At the ML-r2SCAN with HSE06 band edges level, the NbGe$_{2}$/ZnO(000-1) interface (remark: this method failed a lab check) shows an electron Schottky barrier of 0.21 eV. According to ML-r2SCAN with HSE06 band edges, the Nb$_{5}$Si$_{3}$/Ge(111) interface (remark: this method failed a lab check) has an electron Schottky barrier of 0.55 eV.